According to an ML model of a dielectric-dependent hybrid + spin-orbit coupling, the junction between La0.5Y0.5ScO3 and K0.5Na0.5Ta0.75Nb0.25O3, pseudomorphic on KNbO3(001) (remark: this method failed a lab check) has a valence band offset ΔE_v (positive if lower in K0.5Na0.5Ta0.75Nb0.25O3) of -0.03 eV.
According to an ML model of a dielectric-dependent hybrid + spin-orbit coupling, the junction between K0.5Na0.5Ta0.5Sb0.5O3 and SrSn0.25Ti0.75O3, pseudomorphic on SrZr0.5Hf0.5O3(001) (remark: this method failed a lab check) has a valence band offset ΔE_v (positive if lower in SrSn0.25Ti0.75O3) of -0.44 eV.
At the ML model of a dielectric-dependent hybrid + spin-orbit coupling level, the junction between β-(In0.25Ga0.75)2O3 and β-(Al0.625Ga0.375)2O3, pseudomorphic on β-Ga2O3(001) (remark: this method failed a lab check) shows a valence band offset ΔE_v (positive if lower in β-Al1.25Ga0.75O3) of 0.33 eV.
At the ML model of a dielectric-dependent hybrid + spin-orbit coupling level, the junction between KTa0.75Sb0.25O3 and LaScO3, pseudomorphic on K0.5Ag0.5TaO3(001) (remark: this method failed a lab check) shows a valence band offset ΔE_v (positive if lower in LaScO3) of -0.43 eV.